Predictions of a model fitted to DFT for real and hypothetical materials (not first-principles results):

With ML-DFT (r2SCAN), we obtain for Ir8Mg3Sc (P3m1) an elastic stiffness C11 of 357 GPa.
Calculations on PdRuSc3 (C2/m) with ML-DFT (r2SCAN) yield an elastic stiffness C11 of 167 GPa.
Calculations on F4MnPb (Cmc2_1) with ML-PBEsol+U yield an elastic stiffness C11 of 103 GPa.
With ML-DFT (r2SCAN), we obtain for AlGe4Mg3Sc2Zn8 (Pmm2) an elastic stiffness C11 of 141 GPa.
With ML-DFT (r2SCAN), we obtain for Ca2Rh3Zn (R-3m) an elastic stiffness C11 of 182 GPa.
With ML-DFT (r2SCAN), we obtain for B3H12Sc (Fm-3c) an elastic stiffness C11 of 58 GPa.
With ML-DFT (r2SCAN), we obtain for CoGe2Mg2Ni (Ibam) an elastic stiffness C11 of 157 GPa.
With ML-DFT (r2SCAN), we obtain for La2Ir4GaSn3 (P-4m2) an elastic stiffness C11 of 174 GPa.